Rough figures, taken from calculations and perturbed at random

Si, platinum on a lattice site complexed with interstitial carbon by approximate HSE06 (remark: Pt_Si–C_i can rearrange into a lower defect) -> binding energy E_b (E_F at the VBM, positive if bound) 1.38 eV
OZn, substitutional lithium impurity at the zinc site complexed with interstitial lithium by approximate HSE06 (remark: Li_Zn probably holds its hole too weakly here) -> binding energy E_b (E_F at midgap, positive if bound) 0.96 eV
AlAs, substitutional carbon impurity at the arsenic site complexed with an aluminum vacancy by approximate HSE06 (remark: C_As–v_Al can rearrange into a lower defect; v_Al can rearrange into a lower defect) -> binding energy E_b (E_F at midgap, positive if bound) -0.34 eV
h-BN (space group P63/mmc, no. 194), nitrogen vacancy complexed with interstitial hydrogen by approximate HSE06 -> binding energy E_b (neutral defects, positive if bound) 4.26 eV
GaN, substitutional beryllium impurity at the gallium site complexed with interstitial lithium by approximate HSE06 -> binding energy E_b (neutral defects, positive if bound) 3.24 eV
4H-CSi, substitutional chlorine impurity at the carbon site complexed with a substitutional phosphorus impurity at the carbon site by approximate HSE06 -> binding energy E_b (Cl_C^-1 + P_C^+1 → (Cl_C-P_C)^0, positive if bound) -0.25 eV
monoclinic HfO2 (space group P21/c), Si on Hf's site next to Ta on Hf's site by approximate HSE06 -> binding energy E_b (Si_Hf^+1 + Ta_Hf^+1 → (Si_Hf-Ta_Hf)^+2, positive if bound) 0.35 eV
alpha-Al2O3, substitutional silicon impurity at the aluminum site complexed with an aluminum vacancy by approximate HSE06 (remark: Si_Al–v_Al(+2) can rearrange into a lower defect; the host may rearrange around Si_Al–v_Al(+2); Si_Al–v_Al can rearrange into a lower defect; the host may rearrange around v_Al(+1); v_Al can rearrange into a lower defect) -> binding energy E_b (Si_Al^+1 + V_Al^+1 → (Si_Al-V_Al)^+2, positive if bound) -0.01 eV
monoclinic GaInO4Zn (space group P2/m, no. 10), substitutional aluminum impurity at the gallium site complexed with a substitutional lithium impurity at the zinc site, ordered alloy structure by approximate HSE06 -> binding energy E_b (E_F at the VBM, positive if bound) -0.18 eV
beta-N4Si3, silicon-on-nitrogen antisite defect complexed with interstitial oxygen by approximate HSE06 (remark: Si_N–O_i(+3) can rearrange into a lower defect; the host may rearrange around Si_N–O_i(+3); Si_N–O_i can rearrange into a lower defect) -> binding energy E_b (Si_N^+2 + O_i^+1 → (Si_N-O_i)^+3, positive if bound) 4.59 eV
β-Ga2O3, substitutional beryllium impurity at the gallium site complexed with a substitutional nitrogen impurity at the oxygen site by approximate HSE06 (remark: the host may rearrange around Be_Ga–N_O(+3)) -> binding energy E_b (Be_Ga^0 + N_O^+3 → (Be_Ga-N_O)^+3, positive if bound) 2.05 eV
HfZrO4 (space group Pc), Ta on Hf's site next to Y on Zr's site, an ordered alloy by approximate HSE06 -> binding energy E_b (Ta_Hf^+1 + Y_Zr^0 → (Ta_Hf-Y_Zr)^+1, positive if bound) 0.02 eV